Machine-learning estimates (not simulated directly)

When C10H6N2O4Se2 (P21/c) is calculated with ML-r2SCAN+rVV10, the average electron effective mass is 3.9 m0.

We ran ML-r2SCAN+U on Ti3Cr11BO22 (Pca2_1, #29) (remark: without LO-TO splitting) and found that its highest Γ-point phonon frequency is 866 cm^-1.

We ran ML-r2SCAN+rVV10 on a-Hf18.3Ti15O66.7 (remark: a learned potential made the glass) and found that its energy of formation ΔEf is -3.55 eV/atom.

We ran ML-r2SCAN+U on the (102) surface of Cs3PbCl5 (I4/mcm) and found that its ionization energy is 5.98 eV.

We ran ML-DFT-HSE06 on BaRa3Y4Sc4O16 (P-1, #2) and found that its clamped-ion dielectric permittivity ε(∞) is 3.98.

We ran ML-r2SCAN+rVV10 on BaSiN2 (010) with a SnSb2Te4 (0001) overlayer (remark: this method failed a lab check) and found that its work of separation per unit area is 0.47 J m⁻².

When the GaS monolayer/NiTe2 interface is calculated with ML-r2SCAN+rVV10 with HSE06 band edges (remark: this method failed a lab check), the n-type barrier height is 0.98 eV.

We ran ML-DFT-HSE06 on K4Os2OF10 (I4/mmm, #139) and found that its estimated bandgap is 2.03 eV.

We ran ML-DFT-r2SCAN on a dilute solid solution of silicon in fcc elemental gallium and found that its enthalpy of solution from the pure element is 0.77 eV.

We ran ML-r2SCAN+U and HSE06 on Mg2Fe2TeSeO8 (R3) and found that its clamped-ion dielectric permittivity ε(∞) is 3.81.

We ran an ML model of a learned potential on a-GeSiS (atomic ratio Ge:Si:S = 16:28:56) and found that its mass per unit volume is 2.10 g/cm³.

We ran ML-r2SCAN+rVV10 on a (101) slab of niobium aluminum antimonide (Nb5AlSb2) (I4/mcm, #140) and found that its surface energy γ is 2.07 J m⁻².

We ran ML-r2SCAN+rVV10, quasi-harmonic to first order on calcium tin telluride (CaSnTe2) (Pm, #6) and found that its mean linear thermal expansion coefficient at 300 K from r2SCAN is 13.7 ×10⁻⁶ K⁻¹.

We ran ML-r2SCAN+rVV10 on F-43m ZnS(110) on Pnnm FeP2(101) (remark: this method failed a lab check) and found that its work of separation per unit area is 0.92 J m⁻².

When amorphous As34Ga7Te59 is calculated with ML-r2SCAN+rVV10 (remark: a learned potential made the glass), the energy of formation ΔEf is 0.05 eV/atom.

When a (031) slab of lanthanum hafnium tantalum oxide (LaHf4TaO12) (P2_12_12, #18) is calculated with ML-BEEF-vdW, on RPBE's structures, the ΔE_ads of O* (DFT, BEEF-vdW) is 1.79 eV.